| compound | symmetry | system | method | remark | result |
|---|---|---|---|---|---|
| Hf3N4 | I-43d | C on N's site | ML-r2SCAN with HSE06 band edges | further charges may be stable | transition level ε(+/0) measured from the VBM 0.3 eV |
| orthorhombic NaGaO₂ | Pna2₁, no. 33 | - | ML-r2SCAN+rVV10 | - | effective mass (holes) 4 m₀ |
| orthorhombic Nb₅Ge₄ | Pbca, no. 61 | - | ML-GGA-PBEsol | - | ΔHf -0.5 eV per atom |
| P63mc PbI2(0001) [4H polytype] on P21/c ZrO2(110) | - | - | ML-r2SCAN+rVV10 with HSE06 band edges | - | VBM of PbI₂ relative to ZrO₂ 0.1 eV |
| Pt₃Zn/Si(111) metal-semiconductor junction | - | - | ML-r²SCAN | - | interface energy E_int -1.8 J/m2 |
| orthorhombic S₈H₁₁N₃O₄ | Amm2, no. 38 | - | ML-r2SCAN+rVV10 | - | effective mass (holes) 3 m₀ |
| Al0.5Ga0.5N/In0.0625Ga0.9375N on GaN(0001) | - | - | ML-HSE06+SOC | this method failed a lab check | CBM of In₀.₀₆₂₅Ga₀.₉₃₇₅N relative to Al₀.₅Ga₀.₅N -0.8 eV |
| tetragonal MnFeO₂ | I4̄2d, no. 122 | paired Mn-on-Fe and Fe-on-Mn antisites, charge: 0 | ML-r2SCAN+U | - | energy cost of swapping two nearby atoms 0.3 eV |